The following values are all machine-learning estimates of the named functional's results, rather than calculations or measurements. Some random noise has been added.

For Nb(110) on A-type sesquioxide-structured La2O3(0001) with an amount of P equivalent to 0.42 ML where the two meet (remark: not checked against measurements), surrogate DFT-r2SCAN gives the relaxed work of separation (cost per unit area of detaching the film, with the impurity on the more favourable face) as 1.4 J m-2.
For Be substituting for Mo with one Ti atom adsorbed on the sheet as its nearest neighbour in 1L MoS2, the pair binding energy (neutral charge states, negative if unbound) expected from surrogate DFT-HSE06 is 4.9 eV.
Applied to substitutional Bi at an interface site in the Ti3Rh5 (relaxed from COD 1523696)/Si(110) stack (remark: an idealized interface), surrogate DFT-r2SCAN gives the interfacial segregation energy (energy at the preferred interface site, taking the semiconductor interior as zero) as -0.79 eV.
With surrogate DFT-HSE06, the association energy (neutral pair from neutral constituents, positive if bound) for a nearest-neighbor Na(W)–Wᵢ pair in 2H-WSe₂ is about 2.3 eV.
The segregation energy obtained with surrogate DFT-r2SCAN for substitutional Sn on the Ge site at the Ge(111) face beneath a layer of NiSi (remark: an idealized interface) is -0.6 eV.
